Surrogate-model predictions

| Compound | Method | Remark | Result |
|---|---|---|---|
| dihafnium silicide (211) on Ti2AlC(0001) | ML-estimated r²SCAN+rVV10 | - | work of separation (WoS) 4.11 J/m^2 |
| YAg(110) on CaPtO3(110) | ML-estimated r²SCAN+rVV10 | this method failed a lab check: work of separation | work of separation (WoS) 5.06 J/m^2 |
| molybdenum diboride (10-11) on lanthanum monosulfide (100) | ML-estimated r²SCAN+rVV10 | - | work of separation (WoS) 2.38 J/m^2 |
| praseodymium bromide (10-10) on molybdenum diselenide (0001) | ML-estimated r²SCAN+rVV10 | - | work of separation (WoS) 0.19 J/m^2 |
| Pnma LaInO3(100) on Pna21 BiInO3(100) | ML-estimated r²SCAN+rVV10 | - | work of separation (WoS) 2.47 J/m^2 |
| P42/nmc ZrO2(101) on Cc Ga2S3(010) | ML-estimated r²SCAN+rVV10 | - | work of separation (WoS) 0.56 J/m^2 |
| iron(110) in contact with potassium magnesium fluoride (110) | ML-estimated r²SCAN+rVV10 | this method failed a lab check: a work of adhesion's change between two substrates | interfacial cleavage energy 0.7 J/m^2 |
| calcium(001) in contact with strontium hafnate (001) | ML-estimated r²SCAN+rVV10 | this method failed a lab check: a work of adhesion's change between two substrates | interfacial cleavage energy 1.16 J/m^2 |
| I4/mcm Ta2B(001) on Fm-3m NaCl(100) | ML-estimated r²SCAN+rVV10 | this method failed a lab check: work of separation | work of separation (WoS) 0.42 J/m^2 |
| copper(111) on gadolinium antimonide (100) | ML-estimated r²SCAN+rVV10 | - | work of separation (WoS) 1.86 J/m^2 |
| HfW2(111) on PtTe(0001) | ML-estimated r²SCAN+rVV10 | - | work of separation (WoS) 2.76 J/m^2 |
| ScPt(110) on platinum silicide (101) | ML-estimated r²SCAN+rVV10 | - | work of separation (WoS) 2.95 J/m^2 |